Surrogate-model predictions

ML-r²SCAN+rVV10 gives C2/m CuAl (001) deposited on Pa-3 RuSe2 (100) (remark: this method failed a lab check: work of separation) a work of separation of 1.61 J/m².
ML-r²SCAN+rVV10 gives Fm-3m Pt (111) deposited on Fm-3m TmN (100) (remark: this method failed a lab check: work of separation) a work of separation of 2.75 J/m².
ML-r²SCAN+rVV10 gives P4/mmm TiAl (101) deposited on Pnma NdBO3 (101) (remark: this method failed a lab check: work of separation) a work of separation of 1.23 J/m².
ML-r²SCAN+rVV10 predicts that I41/a SrWO4 (112) deposited on F-43m BN (110) has a work of separation of 1.08 J/m².
ML-r²SCAN+rVV10 predicts that Fd-3m ScNi2 (110) deposited on Pm-3m SrTiO3 (110) (remark: this method failed a lab check: work of separation) has a work of separation of 1.94 J/m².
ML-r²SCAN+rVV10 predicts that Fm-3m Cu (100) deposited on C2/c BiO2 (100) (remark: this method failed a lab check: work of separation) has a work of separation of 1.17 J/m².
ML-r²SCAN+rVV10 predicts that I4/mcm TiSb2 (110) deposited on P63/mmc Zn (0001) has a work of separation of 1.2 J/m².
ML-r²SCAN+rVV10 gives P-6m2 TaN (10-10) deposited on P63/mmc Pt2B (0001) a work of separation of 2.05 J/m².
ML-r²SCAN+rVV10 gives P6/mmm YCu5 (0001) deposited on P63/mmc Ru (10-11) a work of separation of 4.38 J/m².
ML-r²SCAN+rVV10 predicts that Pnma IrSi (011) deposited on Fm-3m Th (100) has a work of separation of 3.66 J/m².
ML-r²SCAN+rVV10 gives Pnma CaTiO3 (001) deposited on I41/a SrWO4 (112) a work of separation of 0.67 J/m².
ML-r²SCAN+rVV10 predicts that Fm-3m Ag(110) on P63/mmc VP(10-10) has a work of separation of 1.77 J/m².
ML-r²SCAN+rVV10 predicts that P2/c ZnWO4(110) on Fm-3m ThO2(111) has a work of separation of 1.27 J/m².
ML-r²SCAN+rVV10 gives P-3m1 Cs2PtC2(10-10) on P-43m Cu3NbS4(100) a work of separation of 0.75 J/m².
ML-r²SCAN+rVV10 predicts that Fm-3m Co2MnGe (100) deposited on Fd-3m LaRh2 (111) has a work of separation of 3.23 J/m².
ML-r²SCAN+rVV10 predicts that Pm-3m ErMg(110) on P63/mmc Ti2AlN(0001) has a work of separation of 3.15 J/m².